# Predictions of a model fitted to DFT for materials that may not exist (not first-principles results)

When SrCa₅S₆ in C2/m, no. 12 (evaluated at temperature T = 300 K) is calculated with ML-DFT (r2SCAN), the frequency at 90% cumulative lattice thermal conductivity is 173 1/cm.
When AlTe in C2/m (at 300 K) is calculated with ML-r2SCAN+rVV10, the frequency at 90% cumulative lattice thermal conductivity is 89 1/cm.
We ran ML-DFT (r2SCAN) on Ca₂MoTeO₈ in P2, no. 3 (evaluated at temperature T = 300 K) and found that its frequency at 90% cumulative lattice thermal conductivity is 187 1/cm.
We ran ML-r2SCAN+U on CaTiMnBiS6 in P-1 (at 300 K) and found that its frequency at 90% cumulative lattice thermal conductivity is 161 1/cm.
When Mg₃Al₂S₆ in R3, no. 146 (evaluated at temperature T = 300 K) is calculated with ML-r2SCAN+rVV10, the frequency at 90% cumulative lattice thermal conductivity is 129 1/cm.
When GdZrO₄ in C222, no. 21 (evaluated at temperature T = 300 K) is calculated with ML-DFT (r2SCAN), the frequency at 90% cumulative lattice thermal conductivity is 192 1/cm.
We ran ML-DFT (r2SCAN) on Be5Zn5Si6Sn4As20 in P-3 (at 300 K) and found that its frequency at 90% cumulative lattice thermal conductivity is 89 1/cm.
When CaNiPt2O6 in Cmmm (at 300 K) is calculated with ML-r2SCAN+U, the frequency at 90% cumulative lattice thermal conductivity is 184 1/cm.
We ran ML-DFT (r2SCAN) on MgZn3O4 in P3m1 (at 300 K) and found that its frequency at 90% cumulative lattice thermal conductivity is 181 1/cm.
When BaZrCl₆ in Cmmm, no. 65 (evaluated at temperature T = 300 K) is calculated with ML-DFT (r2SCAN), the frequency at 90% cumulative lattice thermal conductivity is 173 1/cm.
We ran ML-DFT (r2SCAN) on ordered PbSe₀.₅S₀.₅ in Pm, no. 6 (evaluated at temperature T = 300 K) and found that its frequency at 90% cumulative lattice thermal conductivity is 115 1/cm.
When Ba2LaAlTe5 in Pna21 (at 300 K) is calculated with ML-r2SCAN+rVV10, the frequency at 90% cumulative lattice thermal conductivity is 76 1/cm.
When CaSnN₂ in I4̄2d, no. 122 (evaluated at temperature T = 300 K) is calculated with ML-DFT (r2SCAN), the frequency at 90% cumulative lattice thermal conductivity is 174 1/cm.
When Na₂CuYF₇ in Pnma, no. 62 (evaluated at temperature T = 300 K) is calculated with ML-DFT (r2SCAN), the frequency at 90% cumulative lattice thermal conductivity is 228 1/cm.
When ScTeCl in Pnma, no. 62 (evaluated at temperature T = 300 K) is calculated with ML-r2SCAN+rVV10, the frequency at 90% cumulative lattice thermal conductivity is 127 1/cm.
We ran ML-DFT (r2SCAN) on ordered ZnTe₀.₂₅S₀.₇₅ in P4̄3m, no. 215 (evaluated at temperature T = 300 K) and found that its frequency at 90% cumulative lattice thermal conductivity is 86 1/cm.
We ran ML-r2SCAN+U on Na2LiTiO4 in Fmm2 (at 300 K) and found that its frequency at 90% cumulative lattice thermal conductivity is 255 1/cm.
When BaSr₂CaSb₂S in I4mm, no. 107 (evaluated at temperature T = 300 K) is calculated with ML-r2SCAN+rVV10, the frequency at 90% cumulative lattice thermal conductivity is 153 1/cm.
We ran ML-r2SCAN+U on CsNp(PO4)2 in P-3 (at 300 K) and found that its frequency at 90% cumulative lattice thermal conductivity is 297 1/cm.
We ran ML-DFT (r2SCAN) on C₄₉H₂₆ in P1, no. 1 (evaluated at temperature T = 300 K) and found that its frequency at 90% cumulative lattice thermal conductivity is 137 1/cm.
We ran ML-r2SCAN+U on Li3BiMnO6 in C2 (at 300 K) and found that its frequency at 90% cumulative lattice thermal conductivity is 178 1/cm.
We ran ML-r2SCAN+rVV10 on MoO₂Cl₂ in Fmm2, no. 42 (evaluated at temperature T = 300 K) and found that its frequency at 90% cumulative lattice thermal conductivity is 361 1/cm.
We ran ML-r2SCAN+U on NbSb3O8 in Cm (at 300 K) and found that its frequency at 90% cumulative lattice thermal conductivity is 238 1/cm.
When AgGaSnO₄ in I4̄, no. 82 (evaluated at temperature T = 300 K) is calculated with ML-DFT (r2SCAN), the frequency at 90% cumulative lattice thermal conductivity is 148 1/cm.
We ran ML-DFT (r2SCAN) on GdSF in P4/nmm, no. 129 (evaluated at temperature T = 300 K) and found that its frequency at 90% cumulative lattice thermal conductivity is 192 1/cm.
We ran ML-DFT (r2SCAN) on CZr3O8 in I-42m (at 300 K) and found that its frequency at 90% cumulative lattice thermal conductivity is 294 1/cm.
When Ca₂MnNbF₆ in P2₁/m, no. 11 (evaluated at temperature T = 300 K) is calculated with ML-r2SCAN+U, the frequency at 90% cumulative lattice thermal conductivity is 207 1/cm.
When Li2ZnCoF6 in R3 (at 300 K) is calculated with ML-r2SCAN+U, the frequency at 90% cumulative lattice thermal conductivity is 175 1/cm.
We ran ML-DFT (r2SCAN) on La₃CuGeO₇ in P6₃, no. 173 (evaluated at temperature T = 300 K) and found that its frequency at 90% cumulative lattice thermal conductivity is 127 1/cm.
We ran ML-r2SCAN+rVV10 on Al6Ga4Se10S5 in P21/c (at 300 K) and found that its frequency at 90% cumulative lattice thermal conductivity is 80 1/cm.
When SrGeSe₂ in P2₁/c, no. 14 (evaluated at temperature T = 300 K) is calculated with ML-DFT (r2SCAN), the frequency at 90% cumulative lattice thermal conductivity is 104 1/cm.
We ran ML-DFT (r2SCAN) on Sr₂PrNbN₄ in Pmn2₁, no. 31 (evaluated at temperature T = 300 K) and found that its frequency at 90% cumulative lattice thermal conductivity is 127 1/cm.